At the ML-r²SCAN+rVV10 with HSE06 band edges level, a MnIr (110) contact to SiO₂ (101) (I4̄2d) (remark: this method failed a lab check) shows a φBn of 3.54 eV.

According to ML-r²SCAN, P8RuAu2 (Immm) has an ωp of 2.37 eV.

According to ML-r²SCAN with HSE06's shift, a-Sc₃₀Sb₃₈Te₁₆S₁₆ (remark: a learned potential made the glass; this method failed a lab check) has an estimated Tauc gap of 1.17 eV.

At the ML-r²SCAN level, the (105) face of V₄W₅ (I4/mmm) shows a γ_surf of 3.45 J/m2.

According to ML-r²SCAN+rVV10 with HSE06 band edges, F-43m CdS(100) on F-43m InAs(110) has a valence band lineup (CdS measured from InAs) of -1.24 eV.

According to ML-r²SCAN, a neutral O vacancy defect in BaCu₃Pt₄O₁₂ (Im3̄) (under oxygen-rich conditions) has a defect formation enthalpy ΔHf of 2.55 eV.

According to ML-r²SCAN+rVV10, amorphous Al63Se32Hf5 oxynitride with 26% N (remark: a learned potential made the glass) has a formation energy per atom (E_form) of -2.26 eV atom⁻¹.

At the ML-r²SCAN+rVV10 level, amorphous Al97Co3 oxynitride with 50% N (remark: a learned potential made the glass) shows an elastic modulus of 200 GPa.

At the ML-r²SCAN level, NaNi₂AlO₆ (C2/m) shows an estimated band gap Eg of 1.86 eV.

At the ML-r²SCAN+rVV10 level, ordered BaZr₀.₅Ti₀.₅S₃ (Cm) shows an estimated band gap Eg of 0.50 eV.

At the ML-r²SCAN+rVV10 level, a-Zr₀.₉₂B₀.₀₈O₀.₅₁₈N₀.₉₆₂ (remark: a learned potential made the glass) shows a volumetric mass density of 5.43 g/cm3.

At the ML-HSE06 level, a native Si interstitial in CdSiO₃ (C2/c) (remark: further charges may be stable) shows a (0/1-) CTL above the VBM of 4.17 eV.